Properties predicted by machine learning for possibly hypothetical materials

crystal & symmetry & functional & predicted energy band gap [eV] \\
\hline
barium indium neptunium oxide (Ba$_3$In$_2$NpO$_9$) & P-3m1 & ML-r2SCAN & 1.72 \\